Approximate values from a learned model for real and hypothetical materials:

ML-r2SCAN gives Ga8AgPtRh2 (P4/nmm) a compression modulus of 113 GPa.

ML-r2SCAN gives trigonal Au3PtNi3Fe (P-3m1, trigonal) a compression modulus of 176 GPa.

ML-r2SCAN gives rhombohedral Sc5Ca3Sr2F25 (R3m, rhombohedral) a compression modulus of 84 GPa.

ML-r2SCAN predicts that cubic Sn3NiCo2Al3 (Pm-3n, cubic) has a compression modulus of 117 GPa.

ML-r2SCAN predicts that trigonal TiCoSe2Al2 (P-3m1, trigonal) has a compression modulus of 50.8 GPa.

ML-r2SCAN predicts that Nb7Cu8Pt7Rh7Au2 (P4mm) has a compression modulus of 221 GPa.

ML-r2SCAN gives tetragonal Pd5Al4Sc (P4/mmm, tetragonal) a compression modulus of 153 GPa.

ML-r2SCAN gives orthorhombic Zn5Pt2Ca (Immm, orthorhombic) a compression modulus of 83 GPa.